Neural-network predictions for materials that may not exist (not calculations)

ML-r2SCAN meta-GGA run on La5Ga9Si6 (P6/mmm) finished: plasma frequency = 3.76 eV